Read every value below as a machine-learned estimate of what the stated method would give, not as a calculation or measurement. Some random noise has been added.

We consider the vacancy-dopant cluster SeV in Ge after capturing the Cl_i defect, for which the ML-predicted HSE06 trapping energy (energy released when the neutral cluster binds one more neutral interstitial) is about 2.96 eV.
For the binding energy E_b for neutral pair from neutral constituents (energy cost of separating the pair) for a palladium interstitial defect paired with a cobalt interstitial defect (Pdᵢ–Coᵢ) in zinc-blende SiGe (an ordered alloy), the ML-predicted HSE06 value is about 1.1 eV.
With the ML-predicted r²SCAN functional, the energy of segregation (dopant at the optimal interface site minus dopant in the semiconductor) for Be substituting for Ge sitting between the Ni3Ge film and the Ge(111) surface (remark: an idealized interface) works out to -0.6 eV.
For a system consisting of Ag on Ge's site next to As on Ge's site in zinc-blende SiGe (F-43m, an ordered alloy), the ML-predicted HSE06 binding energy (positive if they attract) (between neutral defects) is 1.1 eV.
For the best-site segregation energy for one Au atom in an interstitial position sitting between the Ni3Ge film and the Si(001) surface (remark: an idealized interface), the ML-predicted r²SCAN value is about -1.4 eV.
According to ML-predicted r²SCAN, the interfacial work of separation for Pt(111) on tetragonal zirconia-type ZrO2(001) with Si at a coverage of 1/2 ML between them (remark: not checked against measurements) equals 0.85 J/m².
